Task: estimate the ML-r2SCAN+rVV10 result for Pmc21 AlGaN2(010) [wurtzite (10-10)] on 4H SiC(11-20) (remark: this method failed a lab check).
Answer: separation work 3.68 J/m²

Task: estimate the ML-r2SCAN+rVV10 result for the orthorhombic VB(010)/monoclinic NdCuS2(001) interface (remark: this method failed a lab check).
Answer: separation work 2.51 J/m²